C5H6F6O2 (space group P1); ML-r²SCAN+rVV10; effective mass of electrons: 3.0 m0